Surrogate-model predictions for possibly hypothetical materials.

ML-r²SCAN+rVV10 with HSE06 band edges predicts that BeO (101̄0) with a W (110) overlayer has a φBn of 5.20 eV.
ML-r²SCAN+rVV10 with HSE06 band edges gives Ta₃N₅ (011) with an Au (001) overlayer a φBn of 0.29 eV.
ML-r²SCAN+rVV10 with HSE06 band edges gives ZnAl₂O₄ (001) with a Sb (0001) overlayer a φBn of 2.97 eV.
ML-r²SCAN+rVV10 with HSE06 band edges gives corundum-structured Al₂O₃ (0001) with a K (110) overlayer a φBn of 2.90 eV.
ML-r²SCAN+rVV10 with HSE06 band edges gives Tl(0001) on ZrSiO4(101) (zircon structure) a φBn of 2.65 eV.
ML-r²SCAN+rVV10 with HSE06 band edges predicts that Hf-terminated SrHfO₃ (101) with a Ga (010) overlayer has a φBn of 2.44 eV.
ML-r²SCAN+rVV10 with HSE06 band edges predicts that ZnTiO₃ (0001) with an Al₃Sc (111) overlayer has a φBn of 1.04 eV.
ML-r²SCAN+rVV10 with HSE06 band edges predicts that LaPO₄ (010) with a Sn (100) overlayer has a φBn of 3.54 eV.